Learned estimates of DFT results for real and hypothetical materials (not first-principles results):

At the ML-r²SCAN level, Zr6Al5Cu8Au2 (space group I-42m) shows a reflectance at 650 nm of 54.8 %. At the ML-r2SCAN+rVV10 level, Ge4PdRh3S12 (space group Pbca) shows a reflectance at 650 nm of 33.3 %. At the ML-r²SCAN level, Ba2Sr2Ir3 (space group I213) shows a reflectance at 650 nm of 42.9 %. According to ML-r²SCAN, HfTiNi2Cu2Zr2 (space group P-4m2) has a reflectance at 650 nm of 46.8 %. At the ML-r²SCAN level, In2PtZn (space group Fm-3m) shows a reflectance at 650 nm of 70.7 %. At the ML-r²SCAN level, Sr2Ca3Yb3Si6Ge2 (space group Amm2) shows a reflectance at 650 nm of 39.0 %. According to ML-r²SCAN, PdAl6 (space group R-3m) has a reflectance at 650 nm of 80.9 %. According to ML-r²SCAN, MgZn4Ga (space group F-43m) has a reflectance at 650 nm of 89.2 %.